These calculated values have been blurred a little, so none is exact

α-quartz SiO$_{2}$, complex formed by arsenic on the silicon site and an oxygen interstitial by approximate DFT-HSE06 => E$_{bind}$ (As$_{\mathrm{Si}}^{0}$ + O$_{\mathrm{i}}^{-}$ -> (As$_{\mathrm{Si}}$-O$_{\mathrm{i}}$)$^{-}$, energy released on pairing) 3.78 eV